{"formula": "I-4 Ni3P(110)/Pnma BaH2(100)", "xc": "ML-r2SCAN+rVV10 with HSE06 band edges", "remark": "this method failed a lab check", "Schottky barrier Φ_n [eV]": 1.51}
{"formula": "Pm-3m ScAl3(111)/P63mc AlN(11-20)", "xc": "ML-r2SCAN+rVV10 with HSE06 band edges", "remark": "this method failed a lab check", "Schottky barrier Φ_n [eV]": 2.45}
{"formula": "P-62m Pt2Ge(10-10)/P63mc CdS(10-10)", "xc": "ML-r2SCAN+rVV10 with HSE06 band edges", "remark": "this method failed a lab check", "Schottky barrier Φ_n [eV]": 0.58}
{"formula": "P63/m Nb3Te4(10-10) on Pna21 CdP2(100)", "xc": "ML-r2SCAN+rVV10 with HSE06 band edges", "remark": "this method failed a lab check", "Schottky barrier Φ_n [eV]": 1.05}
{"formula": "Fm-3m Au(111)/P212121 Ag2GeO3(010)", "xc": "ML-r2SCAN+rVV10 with HSE06 band edges", "remark": "this method failed a lab check", "Schottky barrier Φ_n [eV]": 0.32}
{"formula": "P42/mnm IrO2(100)/P63/mmc InSe(0001)", "xc": "ML-r2SCAN+rVV10 with HSE06 band edges", "remark": "this method failed a lab check", "Schottky barrier Φ_n [eV]": 0.65}
{"formula": "Pnma ZrPtGe(001)/P-3m1 SrMg2As2(0001), coincidence cell 2", "xc": "ML-r2SCAN+rVV10 with HSE06 band edges", "remark": "this method failed a lab check", "Schottky barrier Φ_n [eV]": 0.72}
{"formula": "P4/mmm CuAu(101)/P-3m1 SrMg2N2(0001)", "xc": "ML-r2SCAN+rVV10 with HSE06 band edges", "remark": "this method failed a lab check", "Schottky barrier Φ_n [eV]": 2.06}